Ca2MnCr2NiAuN4 (space group P4/mmm, #123) | ML-r2SCAN | average linear thermal expansion coefficient at 300 K: 9.8 ppm/K
LiYO2 (space group R-3m, #166) | ML-r2SCAN, quasi-harmonic to first order | average linear CTE at 300 K (r2SCAN): 18.3 ppm/K
Mn7Al2C2 (space group P-3m1, #164) | ML-r2SCAN | average linear thermal expansion coefficient at 300 K: 11.3 ppm/K
Mn7Co (space group Im-3m, #229) | ML-r2SCAN, quasi-harmonic to first order | average linear CTE at 300 K (r2SCAN): 15.1 ppm/K
Y3Al2CuSiRh2Se13 (space group P6_3, #173) | ML-r2SCAN+rVV10, quasi-harmonic to first order | average linear CTE at 300 K (r2SCAN): 10.0 ppm/K
HoTm6S8 (space group Fm-3m) | ML-r2SCAN, quasi-harmonic to first order | average linear CTE at 300 K (r2SCAN): 10.3 ppm/K
Ca2HfO4 (space group Pbam, #55) | ML-r2SCAN, quasi-harmonic to first order | average linear CTE at 300 K (r2SCAN): 10.0 ppm/K
Y2Al5CdCN4 (space group I-4, #82) | ML-r2SCAN, quasi-harmonic to first order | average linear CTE at 300 K (r2SCAN): 7.4 ppm/K
V6NiAs (space group Pm-3, #200) | ML-r2SCAN, quasi-harmonic to first order | average linear CTE at 300 K (r2SCAN): 8.2 ppm/K
Ag2HfTeO6 (space group P-31c, #163) | ML-r2SCAN, quasi-harmonic to first order | average linear CTE at 300 K (r2SCAN): 9.5 ppm/K
TaWCrMn (space group F-43m) | ML-r2SCAN | average linear thermal expansion coefficient at 300 K: 5.2 ppm/K
Al2Ge2O7 (space group P2, #3) | ML-r2SCAN | average linear thermal expansion coefficient at 300 K: 3.5 ppm/K